{"formula": "Cs2OsI2F4", "sg": "No. 69", "xc": "ML-r2SCAN+rVV10 shifted to the HSE06 gap", "refractive index at 589 nm": 1.88}
{"formula": "elpasolite Cs2NaBiBr6", "xc": "ML-r2SCAN shifted to the HSE06 gap with spin–orbit coupling", "refractive index at 589 nm": 2.09}
{"formula": "C8H24Cl2I2O", "sg": "No. 14", "xc": "ML-r2SCAN+rVV10 shifted to the HSE06 gap", "refractive index at 589 nm": 1.73}
{"formula": "K2V8O21", "sg": "No. 12", "xc": "ML-r2SCAN shifted to the HSE06 gap", "refractive index at 589 nm": 2.44}
{"formula": "CuP5NH3I4", "sg": "No. 2", "xc": "ML-r2SCAN+rVV10 shifted to the HSE06 gap", "refractive index at 589 nm": 2.58}
{"formula": "ordered Mg0.125Zn1.875SiO5", "sg": "No. 2", "xc": "ML-r2SCAN shifted to the HSE06 gap", "refractive index at 589 nm": 1.68}
{"formula": "ZrV3O8", "sg": "No. 7", "xc": "ML-r2SCAN+U", "refractive index at 589 nm": 2.73}
{"formula": "bromine(V) oxide", "sg": "No. 14", "xc": "ML-r2SCAN shifted to the HSE06 gap", "refractive index at 589 nm": 2.10}
{"formula": "C6H12N2O3", "sg": "No. 2", "xc": "ML-r2SCAN+rVV10 shifted to the HSE06 gap", "refractive index at 589 nm": 1.62}
{"formula": "BiMg2O4", "sg": "P2221", "xc": "ML-r2SCAN shifted to the HSE06 gap", "refractive index at 589 nm": 2.32}
{"formula": "Zn3Si2O7", "sg": "P21", "xc": "ML-r2SCAN shifted to the HSE06 gap", "refractive index at 589 nm": 1.68}
{"formula": "ordered Hf0.5Ti0.5S2", "sg": "No. 28", "xc": "ML-r2SCAN+rVV10 shifted to the HSE06 gap", "refractive index at 589 nm": 3.84}
{"formula": "Ba4GaGeSb3As2", "sg": "No. 156", "xc": "an ML model of an independent-particle absorption spectrum (r2SCAN+rVV10, shifted to HSE06's gap)", "refractive index at 589 nm": 3.75}
{"formula": "ordered Cs0.5K0.5SnAs", "sg": "No. 156", "xc": "ML-r2SCAN shifted to the HSE06 gap with spin–orbit coupling", "refractive index at 589 nm": 3.65}
{"formula": "RaCaFe4O7", "sg": "No. 9", "xc": "ML-r2SCAN+U shifted to the HSE06 gap", "refractive index at 589 nm": 2.17}
{"formula": "Rb2Ca2Te2S", "sg": "No. 12", "xc": "ML-r2SCAN+rVV10 shifted to the HSE06 gap", "refractive index at 589 nm": 2.17}